Surrogate-model predictions for materials that may not exist (not first-principles results).

ML-r²SCAN with HSE06 band edges gives 6H-SiC(000$\bar{1}$) contacted by PdSb$_{2}$ (remark: this method failed a lab check) an electron barrier height of 1.32 eV. ML-r²SCAN+rVV10 with HSE06 band edges gives the Mg$_{3}$NF$_{3}$(100) [Pm$\bar{3}$m]/GaN(11$\bar{2}$0) [P6$_{3}$mc] heterojunction a VBO (Mg$_{3}$NF$_{3}$ relative to GaN) of -1.10 eV. ML-r2SCAN predicts that a LuZr gate on amorphous HfO$_{2}$, interfacial oxygen 2 nm⁻² (remark: a learned potential made the glass; this method failed a lab check) has an effective work function of 3.38 eV. ML-r2SCAN predicts that Na$_{3}$Li$_{2}$PtF$_{9}$ [P$\bar{3}$m1, No. 164] has a predicted band gap of 3.19 eV. ML-r²SCAN+rVV10 with HSE06 band edges gives Rh(001) on Ga$_{2}$O$_{3}$(11$\bar{2}$0) (corundum structure) an electron barrier height of 1.15 eV. an ML model of a dielectric-dependent hybrid + spin-orbit coupling predicts that the SrHf$_{0.5}$Ge$_{0.5}$O$_{3}$/LaYO$_{3}$ interface (substrate: SrSnO$_{3}$(001)) (remark: this method failed a lab check) has a CBO (LaYO$_{3}$ relative to SrHf$_{0.5}$Ge$_{0.5}$O$_{3}$) of 0.55 eV. ML-r2SCAN predicts that a neutral calcium vacancy defect in CaAu$_{3}$Cd$_{2}$ [P6$_{3}$/mmc, No. 194] (Ca-rich) has an E$_{f}$ of 2.91 eV. ML-r²SCAN+rVV10 gives Mg(0001) on Ca-terminated CaTiO$_{3}$(010) (orthorhombic perovskite type) (remark: this method failed a lab check) an interfacial work of separation of 0.83 J m⁻². ML-r2SCAN predicts that crystalline Nb3MoC4 on amorphous HfSiO4 with 2 O/nm² between them (remark: a learned potential made the glass; this method failed a lab check) has an effective work function of 5.40 eV. ML-DD-RSH-CAM gives a hydrogen vacancy defect in H$_{12}$C$_{15}$N$_{2}$O$_{4}$ [P2$_{1}$, No. 4] (remark: further charges may be stable) a (1-/0) acceptor level above the valence band of 3.52 eV. ML-r²SCAN+rVV10 predicts that ScInSb [P4/nmm] has a bulk modulus of 63 GPa. ML-r2SCAN gives LiYCu$_{2}$SiS$_{4}$ [P$\bar{1}$, No. 2] an ε$_{∞}$ of 7.11. ML-HSE06 gives ZnGaAlAs$_{2}$S [P3m1, No. 156] a predicted band gap of 1.84 eV. ML-HSE06 + spin-orbit coupling gives the ZnCdSe (25% Zn)/In$_{0.1875}$Al$_{0.8125}$As$_{0.625}$Sb$_{0.375}$ interface (substrate: GaAs(110)) (remark: this method failed a lab check) a VBO (Zn$_{0.25}$Cd$_{0.75}$Se relative to In$_{0.1875}$Al$_{0.8125}$As$_{0.625}$Sb$_{0.375}$) of -1.02 eV. ML-r2SCAN gives amorphous silicon aluminum oxynitride (Si$_{0.68}$Al$_{0.32}$O$_{1.293}$N$_{0.365}$) (remark: a learned potential made the glass) a predicted energy gap including band tails of 3.87 eV. ML-r²SCAN+rVV10 gives ernstburkeite (C$_{2}$H$_{30}$MgO$_{18}$S$_{2}$) a predicted band gap of 5.98 eV. ML-r²SCAN+rVV10 gives CdGeP2 [I-42d] (temperature: 300) a κ$_{L}$ (avg., isotopically pure, 300 K, r2SCAN-BTE) of 14.9 W m⁻¹ K⁻¹. ML-r²SCAN+rVV10 with HSE06 band edges predicts that the BaZnO$_{2}$(01$\bar{1}$2) [P3$_{1}$21]/BaSnO$_{3}$(100) [Pm$\bar{3}$m] heterojunction has a VBO (BaZnO$_{2}$ relative to BaSnO$_{3}$) of 0.82 eV. ML-r²SCAN+rVV10 gives the FeGe$_{3}$S$_{8}$F$_{48}$(20$\bar{1}$) surface [C2/m, No. 12] a VBM depth below vacuum of 7.61 eV. ML-HSE06 predicts that Co$_{3}$SnN [Pm$\bar{3}$m, No. 221] has a predicted band gap of 0.00 eV. ML-r²SCAN+rVV10 with HSE06 band edges gives Cr(110) on YOF(0001) (rhombohedral oxyfluoride structure) an electron barrier height of 2.37 eV. an ML model of a dielectric-dependent hybrid + spin-orbit coupling predicts that the Ba$_{0.5}$Ca$_{0.5}$TiO$_{3}$/Sr$_{0.5}$Pb$_{0.5}$ZrO$_{3}$ interface (substrate: Ba$_{0.5}$Ca$_{0.5}$HfO$_{3}$(001)) (remark: this method failed a lab check) has a CBO (Sr$_{0.5}$Pb$_{0.5}$ZrO$_{3}$ relative to Ba$_{0.5}$Ca$_{0.5}$TiO$_{3}$) of 1.63 eV. ML-r2SCAN gives crystalline Y3NiN4 on amorphous HfSiO4 with 4.5 O/nm² between them (remark: a learned potential made the glass) an ideal work of separation with unrelaxed surfaces of 2.49 J m⁻². ML-r2SCAN gives Zr3VRu4 [P4/mmm] a plasma energy ħω_p of 3.71 eV. ML-r2SCAN gives the ZrNi$_{4}$B$_{4}$(001) surface [P4$_{2}$/nmc, No. 137] a surface energy σ of 2.27 J m⁻². ML-r2SCAN predicts that Rh$_{2}$Zn [C2/m, No. 12] has a shear modulus G of 90 GPa. ML-r2SCAN gives Lu$_{4}$AuCd [F$\bar{4}$3m, No. 216] a predicted band gap of 0.00 eV. ML-r2SCAN gives Hf$_{4}$NbV$_{2}$GeN$_{5}$ [Cmcm, No. 63] a plasma energy ħω_p of 2.82 eV. ML-r²SCAN+rVV10 with HSE06 band edges gives F-43m AlP(110) on Ibam SiS2(010), fit 2 a VBO (AlP relative to SiS$_{2}$) of 0.82 eV. ML-r²SCAN+rVV10 predicts that Fr$_{2}$HgI$_{4}$ [P2$_{1}$/m, No. 11] has a hole effective mass of 1.13 m0. ML-r²SCAN+rVV10 with HSE06 band edges predicts that Te on As's site in Ba3As14 [P21/c] (in the growth that favours it most) (remark: further charges may be stable) has a defect formation enthalpy with the Fermi energy at midgap of 1.31 eV. ML-HSE06 gives the BaAgScTe$_{3}$(130) surface [Cmcm, No. 63] (from the bulk band edges) a VBM depth below vacuum of 4.24 eV.